Surrogate-model predictions

surrogate r2SCAN+rVV10 predicts that the KAgO(110) [I4/mmm]/LuTaO$_4$(010) [P2/c] interface has a separation work of 0.53 J/m2.
surrogate r2SCAN+rVV10 predicts that the Nb$_2$Se$_3$(10$\bar{1}$) [P2$_1$/m]/MnAl(001) [P4/mmm] interface has a separation work of 1.62 J/m2.
surrogate r2SCAN+rVV10 gives Cmcm VB(001) on Fm-3m NbN(100) a separation work of 3.6 J/m2.
surrogate r2SCAN+rVV10 predicts that Cu(111) on OsB2(210) (ruthenium diboride structure) (remark: this method has passed no lab check, and failed one on pairs that react) has an ideal work of separation (W$_{sep}$) of 3.17 J/m2.
surrogate r2SCAN+rVV10 predicts that the HoTe(100) [Fm$\bar{3}$m]/Ca$_4$Bi$_2$O(001) [I4/mmm] interface (remark: this method failed a lab check: work of separation) has a separation work of 0.54 J/m2.
surrogate r2SCAN+rVV10 predicts that P63/mmc Tm(10-11) on Pm-3m MgAu(100) has a separation work of 3.09 J/m2.
surrogate r2SCAN+rVV10 gives the CuAl(001) [C2/m]/FeB(001) [Pnma] interface a separation work of 3.23 J/m2.
surrogate r2SCAN+rVV10 predicts that the NbGa$_3$(001) [I4/mmm]/CoB(110) [Pnma] interface has a separation work of 3.71 J/m2.
surrogate r2SCAN+rVV10 predicts that the Nb$_2$Se(001) [C2/m]/Ni$_2$Si(101) [Pnma] interface has a separation work of 1.99 J/m2.
surrogate r2SCAN+rVV10 gives the ZrSi(010) [Cmcm]/Nb$_2$Se$_9$(010) [P$\bar{1}$] interface (remark: this method failed a lab check: work of separation) a separation work of 1.19 J/m2.
surrogate r2SCAN+rVV10 gives the BeAl$_2$O$_4$(100)–Pb(001) interface (remark: this method failed a lab check: a work of adhesion's change between two substrates) an ideal work of separation (W$_{sep}$) of 0.92 J/m2.
surrogate r2SCAN+rVV10 gives the AlInP$_2$(100) [P$\bar{4}$m2] [zincblende (110)]/Mg$_2$Si(110) [Fm$\bar{3}$m] interface a separation work of 1.13 J/m2.